Estimates for ideal, clean interfaces

According to surrogate r²SCAN+rVV10, ZrTe3(001) grown on BaZnF4(010) (remark: this method failed a lab check: work of separation) has a work of separation of 0.23 J/m^2.

According to surrogate r²SCAN+rVV10, the Pb(001)–antifluorite-type Li2O(110) interface (remark: this method failed a lab check: a work of adhesion's change between two substrates) has a work of separation of 0.46 J/m^2.

According to surrogate r²SCAN+rVV10, Re(0001) grown on TiAlN2(110) [rock salt (100)] has a work of separation of 2.73 J/m^2.

At the surrogate r²SCAN+rVV10 level, Si(111) grown on MgAl2Se4(0001) shows a work of separation of 0.43 J/m^2.